a-HfO2 covered by SbTa
functional: ML-r²SCAN
remark: a learned potential made the glass
W_sep (unrelaxed): 0.36 J/m²